NaZn4Ga2AgTe8 (space group P2_1/c), calculated at 300 K; ML-r2SCAN+rVV10; κ_lat 0.9 W m-1 K-1